Surrogate-model predictions

ML-predicted HSE06 predicts that a complex of a Be_Hf substitution and substitutional La on the Hf sublattice in monoclinic HfO2 [P21/c] (remark: shallow levels aren't counted) has a E_C − ε(+2/+1) of 5.53 eV.
estimated HSE06 predicts that Sn on Si's site next to a vacancy of C in 4H-SiC (remark: shallow levels aren't counted) has a -1/-2 level below the conduction band minimum of 0.32 eV.